Neither calculated nor measured, every value below is a machine-learned model's estimate of what the named method would find. Some random noise has been added.

ML-predicted r2SCAN meta-GGA puts the interface segregation energy for the Gd5Si3/germanium(111) interface with B on a host lattice site (remark: an idealized interface) at about -0.61 eV.
For reference, the ML-predicted r2SCAN meta-GGA segregation energy per dopant atom for the Ag interstitial at the interface of silicon(110) with an overlayer of iridium monosilicide (MnP type) (remark: an idealized interface) is -1.8 eV.
Turning to the complex formed by a Li-for-Ge substitution and a Ba-for-Si substitution (Li_Ge–Ba_Si) in zinc blende Si₀.₅Ge₀.₅ (ordered alloy), the ML-predicted HSE06 hybrid DFT binding energy (positive if they attract) (between neutral defects) amounts to 3.40 eV.
According to ML-predicted r2SCAN meta-GGA, the dopant segregation energy for Co at an interstitial site at the plane of contact between YGe (CrB type) and SiGe(110) (remark: an idealized interface) equals -1.95 eV.
Next is magnesium(0001) deposited over H at a dose of 1.8e14 cm^-2 on B-terminated magnesium diboride (0001) (aluminium diboride structure) (remark: not checked against measurements), where ML-predicted r2SCAN meta-GGA puts the separation energy per unit area (after relaxation, impurity kept on the side that minimizes the energy) at about 3.7 J m⁻².
ML-predicted r2SCAN meta-GGA predicts the dopant segregation energy (positive if the dopant prefers the semiconductor interior to every interface site) for the Zn_Si substitutional defect at the silicon(001) face beneath a layer of amorphous B0.9Hf0.1O1.55 (remark: an idealized interface; a learned potential made the glass) to be about -0.7 eV.
Based on ML-predicted HSE06 hybrid DFT, the stepwise interstitial binding energy for a single CV defect in diamond cubic Si (Fd-3m) with an interstitial Ti atom attached (remark: all defects neutral) is estimated at 4.2 eV.
We consider the vacancy–phosphorus complex (V_O–P_Be) in wurtzite beryllium oxide, for which the ML-predicted HSE06 hybrid DFT binding energy (positive if they attract) (between neutral defects) is 2.08 eV.
We report the ML-predicted r2SCAN meta-GGA interface segregation energy (referenced to the dopant inside the semiconductor, negative if the best interface site attracts it) for an interstitial Zn atom at the lanthanum/silicon(110) interface (remark: an idealized interface) as about -2.1 eV.
